Estimates for ideal, clean interfaces

Compound  Theory  Remark  Result
cubic FeNi3(111) deposited on cubic GaSb(100)  ML-r2SCAN+rVV10  this method failed a lab check: work of separation  work of separation (WoS) 2.3 J m⁻²
I4/mcm CoSn2(100) on Fm-3m Na2O(110)  ML-r2SCAN+rVV10  this method failed a lab check: work of separation  work of separation (WoS) 1 J m⁻²
cubic Pd3Sn(100) deposited on orthorhombic ZnAs(010)  ML-r2SCAN+rVV10  this method failed a lab check: work of separation  work of separation (WoS) 2.46 J m⁻²
Pnma Pt2Ge3(001) on Fm-3m RbCl(100)  ML-r2SCAN+rVV10  this method failed a lab check: work of separation  work of separation (WoS) 0.28 J m⁻²
Fm-3m PaAs(100) on Fm-3m Mg2Sn(110)  ML-r2SCAN+rVV10  this method failed a lab check: work of separation  work of separation (WoS) 0.98 J m⁻²
P63/mmc Ta2GaC(0001) on I4/mmm ZrH2(112)  ML-r2SCAN+rVV10  -  work of separation (WoS) 2.89 J m⁻²
cubic CdSe(100) deposited on cubic Na3OCl(100)  ML-r2SCAN+rVV10  -  work of separation (WoS) 1.09 J m⁻²
Pm-3m Pd3Sn(100) on P63/mmc Re(0001)  ML-r2SCAN+rVV10  -  work of separation (WoS) 4.28 J m⁻²
tetragonal TiH2(101) deposited on orthorhombic Bi2GeO5(100)  ML-r2SCAN+rVV10  this method failed a lab check: work of separation  work of separation (WoS) 2.14 J m⁻²
hexagonal AuSn(0001) deposited on tetragonal PbTiO3(100)  ML-r2SCAN+rVV10  this method failed a lab check: work of separation  work of separation (WoS) 0.69 J m⁻²
tetragonal CuPN2(110) deposited on trigonal Er2O2Se(0001)  ML-r2SCAN+rVV10  -  work of separation (WoS) 1.63 J m⁻²
tetragonal BaCu2O2(001) deposited on orthorhombic SrSnO3(010)  ML-r2SCAN+rVV10  -  work of separation (WoS) 2.65 J m⁻²
hexagonal Li3P(0001) deposited on orthorhombic ThS2(001)  ML-r2SCAN+rVV10  -  work of separation (WoS) 1.21 J m⁻²
tetragonal Cu2S(100) deposited on orthorhombic ZrGeTe4(010)  ML-r2SCAN+rVV10  -  work of separation (WoS) 0.68 J m⁻²
hexagonal VB2(10-11) deposited on hexagonal TaSi2(0001)  ML-r2SCAN+rVV10  -  work of separation (WoS) 3.67 J m⁻²
NiAl(110) deposited on Y2Si2O7(111)  ML-r2SCAN+rVV10  this method failed a lab check: a work of adhesion's change between two substrates  interfacial cleavage energy 0.93 J m⁻²
orthorhombic WTe2(001) deposited on hexagonal ThNi2(0001)  ML-r2SCAN+rVV10  -  work of separation (WoS) 1.42 J m⁻²
hexagonal Zr(0001) deposited on orthorhombic Ta5B6(010)  ML-r2SCAN+rVV10  -  work of separation (WoS) 5.32 J m⁻²
cubic LaMg(110) deposited on tetragonal NbP(001)  ML-r2SCAN+rVV10  -  work of separation (WoS) 3.31 J m⁻²
Hf(0001) deposited on SrMoO4(112)  ML-r2SCAN+rVV10  this method failed a lab check: a work of adhesion's change between two substrates  interfacial cleavage energy 2.45 J m⁻²
HfO2(010) [Pbca] deposited on monoclinic MgWO4(110)  ML-r2SCAN+rVV10  -  work of separation (WoS) 1.85 J m⁻²
cubic ZrN(100) deposited on monoclinic Ni5Ge3(100)  ML-r2SCAN+rVV10  -  work of separation (WoS) 3.14 J m⁻²
orthorhombic Cr3C2(001) deposited on trigonal SiO2(10-10)  ML-r2SCAN+rVV10  this method failed a lab check: work of separation  work of separation (WoS) 2.96 J m⁻²
orthorhombic Nb5B6(010) deposited on cubic YZn(100)  ML-r2SCAN+rVV10  -  work of separation (WoS) 3.71 J m⁻²
Pnnm NiSb2(101) on Fm-3m CeO2(111)  ML-r2SCAN+rVV10  this method failed a lab check: work of separation  work of separation (WoS) 0.7 J m⁻²
P42/mmc PtS(100) on Fm-3m BaSe(100)  ML-r2SCAN+rVV10  -  work of separation (WoS) 1.16 J m⁻²
P4/nmm InBi(102) on I-42d CuGaS2(101)  ML-r2SCAN+rVV10  this method failed a lab check: work of separation  work of separation (WoS) 0.48 J m⁻²
cubic YAg(110) deposited on monoclinic MoO2(10-1)  ML-r2SCAN+rVV10  -  work of separation (WoS) 2.74 J m⁻²
TiN(001) deposited on ZrSi(210)  ML-r2SCAN+rVV10  this method has passed no lab check, and failed one on pairs that react  interfacial cleavage energy 1.72 J m⁻²
cubic HoTl(100) deposited on monoclinic TaSb2(10-1)  ML-r2SCAN+rVV10  -  work of separation (WoS) 2.43 J m⁻²
tetragonal FeNi(001) deposited on cubic SiGe(110)  ML-r2SCAN+rVV10  this method failed a lab check: work of separation  work of separation (WoS) 2.8 J m⁻²
cubic Ta(110) deposited on orthorhombic BaAg2(011)  ML-r2SCAN+rVV10  -  work of separation (WoS) 1.88 J m⁻²